Estimated by a model fitted to DFT

{"compound": "SiGe, ordered as zinc blende (the real alloy is random)", "system": "complex of O replacing a Si atom and Sn at a Ge site", "method": "ML-HSE06", "binding energy of the neutral pair [eV]": 0.73}
{"compound": "wurtzite AlN", "system": "Fe_Al substitution beside Fe substituting for Al", "method": "ML-estimated HSE06", "energy gain upon Fe_Al(-1) + Fe_Al(0) → Fe_Al–Fe_Al(-1) [eV]": 0.28}
{"compound": "monoclinic HfO2", "system": "In at a site normally held by Hf in the first coordination shell of interstitial N", "method": "ML-HSE06", "energy gain upon In_Hf(-1) + N_i(-3) → In_Hf–N_i(-4) [eV]": -0.42}
{"compound": "wurtzite ZnO", "system": "nearest-neighbor pair of interstitial Fe and a Ti atom occupying a Zn site", "method": "ML-estimated HSE06", "pair binding energy at total charge +2 [eV]": -0.1}
{"compound": "α-Al2O3", "system": "F on O's site next to interstitial N", "method": "ML-predicted HSE06", "binding energy (positive if they attract) (F_O(+1) + N_i(+3) → F_O–N_i(+4)) [eV]": -0.84}
{"compound": "β-Ga2O3", "system": "Cd_Ga-C_i complex", "method": "surrogate HSE06", "binding energy (positive if they attract) (between neutral defects) [eV]": 3.15}
{"compound": "Si-I", "system": "complex of a Cu interstitial and a Na interstitial", "method": "surrogate HSE06", "energy lowering upon pairing, Cu_i(0) + Na_i(+1) + e⁻ → Cu_i–Na_i(0) [eV]": 0.37}
{"compound": "bixbyite In2O3", "space_group": "Ia-3", "system": "C on O's site next to Ca on In's site", "method": "ML-estimated HSE06", "binding energy (positive if they attract) (Fermi level at the host's own trapped hole's level) [eV]": 2.44}